Estimated by a model fitted to DFT

Crystal & Symmetry & Case & Method & Result \\
\hline
tungstenite (tungsten(IV) sulfide) & P6_3/mmc, no. 194 & N at the S position paired with an O interstitial defect (N_S–O_i) & ML-HSE06 & complex binding energy for N_S′ + O_i× → (N_S–O_i)′ (positive = bound) 0.66 eV \\
rutile tin(IV) oxide & - & Ca at the Sn position paired with Ga at the Sn position (Ca_Sn–Ga_Sn) & surrogate HSE06 & complex binding energy for n-type limit, E_F = E_c (positive = bound) -0.7 eV \\
cubic scandium sesquioxide & - & Ge at the Sc position paired with Si at the Sc position (Ge_Sc–Si_Sc) & estimated HSE06 & complex binding energy for Ge_Sc′′′ + Si_Sc′ → (Ge_Sc–Si_Sc)′′′′ (positive = bound) 0.33 eV \\
monoclinic ordered Hf0.5Zr0.5O2 & Pc, no. 7 & Fe at the Hf position paired with S at the O position (Fe_Hf–S_O), chemically ordered alloy & ML-estimated HSE06 & complex binding energy for Fe_Hf′ + S_O•••••• → (Fe_Hf–S_O)••••• (positive = bound) 2.33 eV \\